{"formula": "orthorhombic La3YSe6", "sg": "Cmc21", "xc": "ML-r2SCAN+rVV10", "valence band DOS mass [m0]": 1.6}
{"formula": "monoclinic Li2CaGeSe2S2", "sg": "C2", "xc": "ML-r2SCAN", "valence band DOS mass [m0]": 0.8}
{"formula": "trigonal ordered Cs1.5Rb1.5Bi", "sg": "P3m1", "xc": "ML-r2SCAN+rVV10", "valence band DOS mass [m0]": 5}
{"formula": "rhombohedral ScF3", "sg": "R-3c", "xc": "ML-r2SCAN", "valence band DOS mass [m0]": 17}
{"formula": "monoclinic MgAu2Se2", "sg": "C2/m", "xc": "ML-r2SCAN+rVV10", "valence band DOS mass [m0]": 1.0}
{"formula": "monoclinic CsNa2P11", "sg": "P21", "xc": "ML-HSE06 + spin-orbit coupling", "valence band DOS mass [m0]": 3.6}
{"formula": "cubic Ba2EuNpO6", "sg": "Fm-3m", "xc": "ML-r2SCAN", "valence band DOS mass [m0]": 5}
{"formula": "monoclinic MnHfS3", "sg": "P21/m", "xc": "ML-r2SCAN+rVV10", "valence band DOS mass [m0]": 2.1}
{"formula": "orthorhombic In(OH)Se", "sg": "Cmc21", "xc": "ML-r2SCAN+rVV10", "valence band DOS mass [m0]": 2.1}
{"formula": "triclinic Mg3Cr2Ti(PO4)6", "sg": "P1", "xc": "ML-r2SCAN+U", "valence band DOS mass [m0]": 10}
{"formula": "orthorhombic Sr5Nb2O10", "sg": "Cmc21", "xc": "ML-r2SCAN", "valence band DOS mass [m0]": 11}
{"formula": "orthorhombic Fr2Sb3", "sg": "Fmmm", "xc": "ML-r2SCAN+rVV10", "valence band DOS mass [m0]": 0.7}